Estimates from a network trained on simulations for materials that may not exist.

* monolayer MoSe2/Rh(111): ML-r2SCAN+rVV10 work of adhesion W_adh for rigid separation 1.4 J/m2